Estimated by a model fitted to DFT

Crystal & Functional & Work of separation [J/m²] \\
\hline
film of K2PtCl4(100) [P4/mmm] on RbHoS2(0001) [R-3m] & ML-estimated r2SCAN+rVV10 & 0.76 \\
film of BaTiO3(100) [P4mm] on Ca2PI(10-14) [R-3m] & ML-estimated r2SCAN+rVV10 & 1.03 \\